Estimated by a model fitted to DFT

With ML-estimated HSE06, we obtain for the 1NN complex of Fe at an interstitial site with Si on the C sublattice in diamond (remark: shallow levels aren't counted) a distance of the +2/+1 level below the conduction band of 4.42 eV.
With ML-estimated HSE06, we obtain for the F_i defect in the first coordination shell of Nb at a site normally held by Hf in monoclinic HfO2 a binding energy for all-neutral constituents of 2.83 eV.
With ML-HSE06, we obtain for a complex of Mn on the Si site and Sn on the Si site in β-Si3N4 a binding energy (positive if they attract) (Mn_Si(-2) + Sn_Si(-2) → Mn_Si–Sn_Si(-4)) of -1.36 eV.
With ML-r2SCAN, we obtain for Au-site Pd with an adjacent Au vacancy in Au (fcc) a diffusion barrier of 0.93 eV.
With estimated HSE06, we obtain for N at an O site beside Cd in place of one Sn atom in rutile SnO2 (P42/mnm) (remark: shallow levels aren't counted) a +1/-2 thermodynamic level below the CBM of 0.9 eV.
Calculations on Al on Zn's site next to Ti on Zn's site in ZnTe (F-43m) with ML-estimated HSE06 (remark: shallow levels aren't counted) yield a +3/+2 level below the conduction band minimum of 2.12 eV.
With ML-estimated HSE06, we obtain for In on Zr's site next to Nb on Zr's site in monoclinic ZrO2 (remark: shallow levels aren't counted) a ε(+1/0) − E_V of 0.41 eV.
Calculations on a C atom occupying a Sb site next to W in place of one Ga atom in zinc-blende GaSb with estimated HSE06 yield a binding energy evaluated at mid-gap of 0.4 eV.
Calculations on La at a site normally held by Al next to one Sr atom in place of a host Al atom in alpha-Al2O3 (R-3c) with estimated HSE06 yield a neutral-state association energy of 0.63 eV.
With surrogate HSE06, we obtain for P on O's site next to interstitial F in B1 MgO (remark: shallow levels aren't counted) a 0/-1 thermodynamic level (from VBM) of 3.41 eV.
With surrogate r2SCAN, we obtain for vacancy-assisted B on Co sites (with V_Co) in fluorite-type CoSi2 a kinetic barrier to long-range diffusion of 2.48 eV.
Calculations on O on N's site next to Si on N's site in wurtzite GaN with estimated HSE06 (remark: shallow levels aren't counted) yield a transition level below conduction band (+1/0) of 2.12 eV.
Calculations on Cl on Si's site next to Zn on C's site in beta-SiC with ML-predicted HSE06 yield a binding energy (positive if they attract) (Fermi level at the valence band's top) of 1.63 eV.
With ML-estimated r2SCAN, we obtain for vacancy-mediated Cd diffusion in La2O3 (P-3m1) (hexagonal, on La's site, paired with a vacancy of La, charge -4) a migration energy of 1.44 eV.
Calculations on the Co_i defect and an interstitial Cl atom on neighbouring sites in bixbyite Y2O3 with ML-predicted HSE06 yield a binding energy associated with Cl_i(+1) + Co_i(+3) → Cl_i–Co_i(+4) of -0.64 eV.
Calculations on a complex of a Ca atom occupying a Zn site and a Cr interstitial in zinc-blende ZnS (F-43m) with ML-estimated HSE06 yield an energy lowering upon pairing, Ca_Zn(0) + Cr_i(0) → Ca_Zn–Cr_i(0) of 0.23 eV.
Calculations on the F_O-Mn_i pair in bixbyite Sc2O3 with ML-estimated HSE06 yield a binding energy for all-neutral constituents of 0.92 eV.
With estimated HSE06, we obtain for strontium at a silicon site paired with an yttrium atom occupying a silicon site in alpha-quartz SiO2 a binding energy associated with Sr_Si(0) + Y_Si(-1) → Sr_Si–Y_Si(-1) of 1.78 eV.
With ML-predicted HSE06, we obtain for Ag on Ge's site next to a vacancy of Ge in quartz-type GeO2 (remark: shallow levels aren't counted) a ε(-1/-2) above the valence band maximum of 3.5 eV.
Calculations on the nearest-neighbour pair of the Be-on-Ti substitution and a single Br atom replacing O in rutile TiO2 with ML-predicted HSE06 (remark: shallow levels aren't counted) yield a transition level above valence band (+1/-1) of 0.84 eV.
With surrogate HSE06, we obtain for P_int in charge state +3 in tetragonal SrTiO3 a hopping barrier for long-range diffusion of 1.03 eV.
With ML-r2SCAN, we obtain for As in interstitial configuration, q = +3 in wurtzite AlN a migration barrier of 1.52 eV.
With estimated HSE06, we obtain for Ca at a Mo site next to Zr substituting for Mo in 2H-MoS2 (P63/mmc) a reaction energy gain for Ca_Mo(0) + Zr_Mo(-2) + h⁺ → Ca_Mo–Zr_Mo(-1) of 0.93 eV.
Calculations on a Nb_In substitution paired with a missing In atom in bixbyite In2O3 with ML-estimated HSE06 yield an energy gain upon Nb_In(+2) + v_In(0) → Nb_In–v_In(+2) of 0.97 eV.
Calculations on Ge on Ga's site next to interstitial vanadium (V, which isn't a vacancy) in zinc-blende GaP (F-43m) with ML-estimated HSE06 yield a pairing energy (isolated defects minus complex) for neutral pair from neutral constituents of 0.36 eV.
Calculations on substitutional Fe on the Ge sublattice paired with interstitial Li in diamond-cubic Ge with ML-HSE06 yield a neutral complex dissociation energy of 0.19 eV.
With surrogate HSE06, we obtain for a single H interstitial and substitutional Y on the Zn site side by side in wurtzite ZnO a pair binding energy at total charge +2 of -0.4 eV.
Calculations on the Sc_Ce substitutional defect and Mo occupying one Ce site side by side in ceria (CeO2) (Fm-3m) with ML-HSE06 yield a binding energy (positive if they attract) (Mo_Ce(+1) + Sc_Ce(-1) → Mo_Ce–Sc_Ce(0)) of 0.42 eV.
Calculations on Co-site P with an adjacent Co vacancy in Co (P63/mmc) (hcp) with surrogate r2SCAN yield a migration barrier of 0.86 eV.
Calculations on interstitial Re atoms in charge state +2 in Y3Al5O12 (garnet) with ML-estimated HSE06 yield a migration barrier of 1.34 eV.
With ML-HSE06, we obtain for a nearest-neighbor pair of a W_B substitution and an indium atom occupying a boron site in h-BN (P63/mmc) a binding energy (positive if they attract) (In_B(0) + W_B(+2) → In_B–W_B(+2)) of 0.53 eV.
Calculations on P in place of one Cd atom beside a B atom occupying a Cd site in zinc-blende CdTe (F-43m) with surrogate HSE06 yield a binding energy of the neutral pair of 0.74 eV.